Values estimated by a neural network for materials that may not exist (not first-principles results):

ML-r2SCAN+rVV10 gives a film of PdAs2(100) (Pa-3) on YScO3(001) (Pnma) (remark: this method failed a lab check) a W_sep of 1.1 J m-2.

ML-r2SCAN+U gives RbMnF4 in P21/c an electron effective mass m* of 6 m_0.

ML-r2SCAN predicts that In2O3-SnO2 glass (molar ratio 51.5:48.5) (remark: a learned potential made the glass) has an εs of 16.

ML-r2SCAN gives GeAlRh3 in C2/m a ΔEf of -0.6 eV atom⁻¹.

ML-r2SCAN+rVV10 predicts that CuSb2Si in C2/m has a compression modulus of 50 GPa.

ML-r2SCAN gives Ru3Sc2Sn5 in C2/m a compression modulus of 121 GPa.

ML-r2SCAN+rVV10, from the Fermi surface gives AsNd4Te3 in C2/m a ⟨ωp⟩ of 3.9 eV.

ML-r2SCAN gives Pb2Ca(BO3)2 in C2/m an electron effective mass m* of 0.6 m_0.